Machine-learning estimates, not calculations

| crystal | system | method | remark | transition level above valence band (+3/+2) [eV] |
|---|---|---|---|---|
| 4H-SiC | first-neighbour pair formed by the C_i defect and Zn substituting for C | ML-HSE06 | shallow levels aren't counted | 0.19 |